Au2CoIn3Mg3 (P-62m) by ML-r2SCAN => optical reflectivity R at 550 nm 64 %
Fe4Ag3Pt2Rh9 (Cmmm) by ML-r2SCAN => optical reflectivity R at 550 nm 68 %
Ag2CuTi (Pmmn) by ML-r2SCAN => optical reflectivity R at 550 nm 53 %
Ba2Pd3Pt (Fmmm) by ML-r2SCAN => optical reflectivity R at 550 nm 45 %
CoGa3Zr2 (Cm) by ML-r2SCAN => optical reflectivity R at 550 nm 48 %
CaHoIr (Pnma) by ML-r2SCAN => optical reflectivity R at 550 nm 48 %
Au5Ba3Se5Ta2 (P2/c) by ML-r2SCAN+rVV10 => optical reflectivity R at 550 nm 33 %
Au7In3Pd8 (Cmmm) by ML-r2SCAN => optical reflectivity R at 550 nm 58 %
Ca2Y2MnCr3As4Au10 (P-4m2) by ML-r2SCAN => optical reflectivity R at 550 nm 48 %
ZrCo5Sb (P4/mmm) by ML-r2SCAN => optical reflectivity R at 550 nm 59 %
NbVC (P3m1) by ML-r2SCAN => optical reflectivity R at 550 nm 54 %
Mn9Nb2Y (R-3m) by ML-r2SCAN => optical reflectivity R at 550 nm 54 %
Ag5Au5Ru12Sc2 (P3m1) by ML-r2SCAN => optical reflectivity R at 550 nm 65 %
Ru2W3 (Immm) by ML-r2SCAN => optical reflectivity R at 550 nm 59 %
La2Zn (I4/mmm) by ML-r2SCAN => optical reflectivity R at 550 nm 64 %
NbRh8Sn6Ti3 (P4/mmm) by ML-r2SCAN => optical reflectivity R at 550 nm 53 %
Co3La3Mg14Sr3 (P3m1) by ML-r2SCAN => optical reflectivity R at 550 nm 63 %
Au9Ir2Y (P-3m1) by ML-r2SCAN => optical reflectivity R at 550 nm 58 %
Al2C9Ca8Ge2W6 (P6_3/mmc) by ML-r2SCAN => optical reflectivity R at 550 nm 39 %
Ga8LaNi4 (I4/mmm) by ML-r2SCAN => optical reflectivity R at 550 nm 53 %
As2Sc6Se3Sn (C2/m) by ML-r2SCAN => optical reflectivity R at 550 nm 36 %
CaIr8NiPd2 (R-3m) by ML-r2SCAN => optical reflectivity R at 550 nm 70 %
Au4GeIr2Ni12 (F-43m) by ML-r2SCAN => optical reflectivity R at 550 nm 63 %
B9Hf9N28Ti4Zr3 (Pmm2) by ML-r2SCAN => optical reflectivity R at 550 nm 23 %
Sr2Mg11Cr11AgPt (C2/m) by ML-r2SCAN => optical reflectivity R at 550 nm 56 %
Al4NiRuSr2 (Amm2) by ML-r2SCAN => optical reflectivity R at 550 nm 46 %
BiSbTi (P6_222) by ML-r2SCAN => optical reflectivity R at 550 nm 56 %
RuY2Zn2 (C2/m) by ML-r2SCAN => optical reflectivity R at 550 nm 56 %
Sc6GaBi (P4/nmm) by ML-r2SCAN => optical reflectivity R at 550 nm 45 %
Pd3Pt2Zn9 (Immm) by ML-r2SCAN => optical reflectivity R at 550 nm 64 %
Cu2Ir5Pt (I4/mmm) by ML-r2SCAN => optical reflectivity R at 550 nm 74 %
Ca2Co2Pd9Rh9Zr2 (R32) by ML-r2SCAN => optical reflectivity R at 550 nm 61 %